ML-r²SCAN predicts that a Hf₃Ir/a-ZrO₂ stack, with 4.5 interfacial O atoms per nm² (remark: a learned potential made the glass) has an ideal work of separation with unrelaxed surfaces of 4.3 J m-2. ML-r²SCAN gives Ta3Ca on amorphous HfSiO4 (remark: a learned potential made the glass) an ideal work of separation with unrelaxed surfaces of 2.2 J m-2. ML-r²SCAN gives crystalline ZrC on amorphous Al2O3 (remark: a learned potential made the glass) an ideal work of separation with unrelaxed surfaces of 1.6 J m-2. ML-r²SCAN predicts that crystalline Ti3Au on amorphous Al2O3 with 7 O/nm² between them (remark: a learned potential made the glass) has an ideal work of separation with unrelaxed surfaces of 2.6 J m-2. ML-r²SCAN predicts that crystalline Sn3Zn on amorphous HfO2 with 2 O/nm² between them (remark: a learned potential made the glass) has an ideal work of separation with unrelaxed surfaces of 1.7 J m-2. ML-r²SCAN gives a BaHf/a-HfO₂ stack (remark: a learned potential made the glass) an ideal work of separation with unrelaxed surfaces of 2.4 J m-2. ML-r²SCAN gives a WZr/a-HfSiO₄ stack (remark: a learned potential made the glass) an ideal work of separation with unrelaxed surfaces of 2.4 J m-2. ML-r²SCAN gives a largely disordered Zn/a-Al₂O₃ stack (remark: a learned potential made the glass) an ideal work of separation with unrelaxed surfaces of 0.8 J m-2. ML-r²SCAN predicts that a crystalline AgPt/a-HfO₂ stack, with 2 interfacial O atoms per nm² (remark: a learned potential made the glass) has an ideal work of separation with unrelaxed surfaces of 1.9 J m-2. ML-r²SCAN predicts that a Sc₃W/a-SiO₂ stack (remark: a learned potential made the glass) has an ideal work of separation with unrelaxed surfaces of 3.6 J m-2. ML-r²SCAN gives a Be₃Pd/a-HfSiO₄ stack, with 7 interfacial O atoms per nm² (remark: a learned potential made the glass) an ideal work of separation with unrelaxed surfaces of 2.6 J m-2. ML-r²SCAN predicts that a crystalline Zn₃Hf/a-HfSiO₄ stack (remark: a learned potential made the glass) has an ideal work of separation with unrelaxed surfaces of 1.6 J m-2. ML-r²SCAN predicts that TaTi on amorphous Al2O3 (remark: a learned potential made the glass) has an ideal work of separation with unrelaxed surfaces of 3.7 J m-2. ML-r²SCAN predicts that a HfPd/a-Al₂O₃ stack (remark: a learned potential made the glass) has an ideal work of separation with unrelaxed surfaces of 2.7 J m-2. ML-r²SCAN predicts that an AlSr/a-ZrO₂ stack (remark: a learned potential made the glass) has an ideal work of separation with unrelaxed surfaces of 2.4 J m-2. ML-r²SCAN predicts that a crystalline Fe/a-ZrO₂ stack (remark: a learned potential made the glass) has an ideal work of separation with unrelaxed surfaces of 2.1 J m-2. ML-r²SCAN gives a largely disordered Au₃Ca/a-HfO₂ stack (remark: a learned potential made the glass) an ideal work of separation with unrelaxed surfaces of 2.1 J m-2. ML-r²SCAN gives a largely disordered Sr₃Ir/a-HfO₂ stack, with 7 interfacial O atoms per nm² (remark: a learned potential made the glass) an ideal work of separation with unrelaxed surfaces of 2.9 J m-2. ML-r²SCAN gives crystalline NbRe on amorphous HfO2 (remark: a learned potential made the glass) an ideal work of separation with unrelaxed surfaces of 3.1 J m-2. ML-r²SCAN gives an AuNi/a-SiO₂ stack (remark: a learned potential made the glass) an ideal work of separation with unrelaxed surfaces of 0.1 J m-2. ML-r²SCAN predicts that a HfSb/a-ZrO₂ stack (remark: a learned potential made the glass) has an ideal work of separation with unrelaxed surfaces of 1.9 J m-2. ML-r²SCAN predicts that a largely disordered CuSr/a-HfSiO₄ stack (remark: a learned potential made the glass) has an ideal work of separation with unrelaxed surfaces of 2.5 J m-2. ML-r²SCAN predicts that a Ru₃Rh/a-HfO₂ stack (remark: a learned potential made the glass) has an ideal work of separation with unrelaxed surfaces of 1.9 J m-2. ML-r²SCAN gives a crystalline Zr₃TiC₄/a-ZrO₂ stack (remark: a learned potential made the glass) an ideal work of separation with unrelaxed surfaces of 2.4 J m-2.